## PbFeSnO$_4$ (#8)
ML-r²SCAN + SOC results
magnitude of the valence-band spin splitting: 5.94 meV